Estimates, from a fitted model

Columns: ML-estimated Young modulus [GPa]; ML-estimated melting temperature [K]; ML-estimated thermal conductivity k [W/(m K)]
Ta0.37Co0.63 (P6_3/mmc, hexagonal) = 256, 1851, 9
Mn2.4Cr0.6GeN0.75 = 199, 1370, 5.6
Dy6Zn2Mo3S20 = 73, 1443, 1.3
LaPdSn4 = 78, 1115, 13
BeNbFe = 246, 1774, 18
Bi(NO2)3 = 31.1, 502, 1.1
Ir0.1Pt0.9 = 186, 1894, 45
Cu7Ta6 = 198, 1575, 32